Machine-learning estimates, not calculations

sapphire (alumina), F_O-P_Al; surrogate hybrid DFT (HSE06); pair binding energy (positive = bound) for (F_O–P_Al)^{-1} formed from F_O^{+1} + P_Al^{-2}: 1.73 eV
rutile tin dioxide, Ca_Sn-Cd_Sn; ML-hybrid DFT (HSE06); pair binding energy (positive = bound) for (Ca_Sn–Cd_Sn)^{-1} formed from Ca_Sn^{-1} + Cd_Sn^{0}: 1.17 eV
monoclinic HfO2 [P21/c], Be on Hf's site next to Sc on Hf's site; surrogate hybrid DFT (HSE06); pair binding energy (positive = bound) for E_F at the CBM: -0.24 eV
α-quartz germanium dioxide, migration of the W interstitial, +6 charge state; ML-estimated hybrid DFT (HSE06); migration barrier: 1.54 eV
monoclinic zirconia [P2_1/c], I_O-Sc_Zr; ML-estimated hybrid DFT (HSE06); pair binding energy (positive = bound) for (I_O–Sc_Zr)^{-2} formed from I_O^{-1} + Sc_Zr^{-1}: 0.45 eV
2H-aluminum nitride, Sr_Al-Zn_Al; ML-hybrid DFT (HSE06); pair binding energy (positive = bound) for neutral pair from neutral constituents: 0.69 eV
BN (boron nitride) [F-43m], Be_B-Cu_i; ML-hybrid DFT (HSE06); pair binding energy (positive = bound) for (Be_B–Cu_i)^{0} formed from Be_B^{-1} + Cu_i^{+1}: 1.37 eV
beta-silicon nitride, Hf_Si-La_Si; surrogate hybrid DFT (HSE06); pair binding energy (positive = bound) for (Hf_Si–La_Si)^{-2} formed from Hf_Si^{-1} + La_Si^{-1}: -0.09 eV
cubic Sc2O3 [Ia-3], Te on O's site next to interstitial Li; ML-hybrid DFT (HSE06); pair binding energy (positive = bound) for neutral pair from neutral constituents: 0.49 eV
zinc-blende gallium phosphide, La_Ga-V_Ga; ML-hybrid DFT (HSE06) (remark: shallow levels aren't counted); transition level ε(-3/-2) measured from the VBM: 1.19 eV
beta-gallium oxide, Sb_Ga-Zn_Ga; ML-hybrid DFT (HSE06); pair binding energy (positive = bound) for neutral pair from neutral constituents: 2.84 eV
bixbyite indium oxide [Ia-3], Mg_In-Sr_In; surrogate hybrid DFT (HSE06) (remark: shallow levels aren't counted); transition level ε(-1/0) measured from the VBM: 1.21 eV